All values below are estimates from a machine-learned model of what the named method would give, not calculations or measurements. Some random noise has been added.

As for copper (001) on zirconium nitride (001) with an amount of C equivalent to 0.62 ML between them (remark: this method has passed no lab check, and failed one on pairs that react), the relaxed work of separation (impurity left on the energetically preferred surface) with estimated r²SCAN+rVV10 comes out at 2.0 J m-2.
The short answer is that the estimated HSE06 complex binding energy (neutral pair from neutral constituents, > 0 is attractive) for an Ag–Zn defect pair (Ag_i–Zn_Zr) in baddeleyite (zirconium(IV) oxide) is about 4.9 eV.
The estimated r2SCAN result for the relaxed work of separation (cost per unit area of detaching the film, with the impurity on the more favourable face) of the indium (101)/Sr-terminated strontium molybdate(IV) (001) interface after the addition of an amount of N equivalent to 0.38 ML (remark: not checked against measurements) is 0.72 J m-2.
We report the estimated HSE06 interstitial-to-cluster binding energy for the Ti_i defect held at the vacancy-centred BV cluster in diamond cubic Si (Fd-3m) (remark: all defects neutral) as 3.8 eV.
In the case of nickel monoaluminide (110) on Al-terminated Ti2AlC (0001) with O at a dose of 4.5e14 cm^-2 where the two meet (remark: this method has passed no lab check, and failed one on pairs that react), the relaxed work of separation (impurity left on the energetically preferred surface) from estimated r²SCAN+rVV10 is 2.2 J m-2.
Q: What is the estimated r2SCAN best-site segregation energy for a substitutional Se atom placed at the tantalum carbide-on-silicon (110) interface (remark: an idealized interface)? A: about -2.5 eV.
The estimated HSE06 value of the pair binding energy (neutral defects, positive if bound) for substitutional As next to substitutional H in Ge is 1.7 eV.
The value we adopt for the estimated HSE06 binding energy (positive if they attract) (between neutral defects) of a complex of a carbon atom occupying an oxygen lattice site and a zirconium vacancy in zirconium orthosilicate (No. 141) is 6.0 eV.
Estimated r2SCAN interface segregation energy (lowest-energy interface site minus semiconductor bulk site) for N at an interstitial site at the germanium (110) face beneath a layer of lanthanum (remark: an idealized interface): -2.8 eV.
The best-site segregation energy (interface minus semiconductor interior) that estimated r2SCAN assigns to the Te_Si substitutional defect at the buried interface of molybdenum (bcc)-covered silicon (111) (remark: an idealized interface) is about -2.1 eV.
The estimated r2SCAN prediction for the interfacial segregation energy (energy at the preferred interface site, taking the semiconductor interior as zero) of interstitial W at the germanium (111) face beneath a layer of dimolybdenum boride (remark: an idealized interface) is -3.4 eV.
If you need the impurity-modified work of separation for the rhodium (001)/4H-type silicon carbide (10-10) interface with a sheet density of 1.1e15 S atoms per cm² (remark: not checked against measurements), estimated r2SCAN gives about 0.7 J m-2.
For the Cr$_{Ga}$-Mo$_{Ga}$ associate in GaP, the binding energy (positive if they attract) (between neutral defects) expected from estimated HSE06 is 0.3 eV.
Property: relaxed work of separation; system: a layer of nickel (001) on a substrate of N-terminated ε-TaN-type tantalum nitride (11-21) with C at 0.88 monolayer coverage sandwiched between them (remark: this method has passed no lab check, and failed one on pairs that react); estimated r²SCAN+rVV10 value: 1.7 J m-2.
The table lists the estimated HSE06 E$_{b}$ for neutral defects (positive means attraction) for a Cu$_\text{Si}$-Au$_\text{Si}$ pair in zinc blende SiGe (F-43m, no. 216, an ordered alloy) as 0.8 eV.
Estimated interstitial detachment energy (cost of moving the added interstitial far from the cluster, all species neutral) for the MgV complex in Si with one Ti atom in an interstitial position attached (estimated HSE06): 2.18 eV.
